Ca3Y3Si8P8 [I-4] / ML-r2SCAN / Poisson ratio 0.282
Ta4Ti3Ga3Fe2 [P4/mmm] / ML-r2SCAN / Poisson ratio 0.303
Sr6TeS5 [C2/m] / ML-r2SCAN+rVV10 / Poisson ratio 0.229
Mg7Zr7Zn27Rh2Au28 [P4/mmm] / ML-r2SCAN / Poisson ratio 0.366
BaCdZnS3 [Cmcm] / ML-r2SCAN / Poisson ratio 0.301
SbAsTe2 [R3m] / ML-r2SCAN+rVV10 / Poisson ratio 0.292
CaCuN [P4/mmm] / ML-r2SCAN+rVV10 / Poisson ratio 0.258
TaCoGa [P-62m] / ML-r2SCAN / Poisson ratio 0.273
Ca6In6SiPd [R-3m] / ML-r2SCAN / Poisson ratio 0.280
AsAgZn2 [Fm-3m] / ML-r2SCAN / Poisson ratio 0.420
Ga3Mn2Mg [P4/mbm] / ML-r2SCAN / Poisson ratio 0.224
Zn2OSe [Cmc21] / ML-r2SCAN / Poisson ratio 0.347
SrInPIr2O4 [P4/nmm] / ML-r2SCAN / Poisson ratio 0.326
MgCo3(P2O7)2 [P2_1/c] / ML-r2SCAN+U / Poisson ratio 0.280
BaZnCd7In [Pm] / ML-r2SCAN / Poisson ratio 0.349
ScCr2Ru [F-43m] / ML-r2SCAN / Poisson ratio 0.279